Estimated by a model fitted to DFT

Task: estimate the surrogate HSE06 result for interstitial Mn adjacent to substitutional In on the Hf site in monoclinic HfO2 (remark: shallow levels aren't counted).
Answer: transition level above valence band (+3/+2) 1.74 eV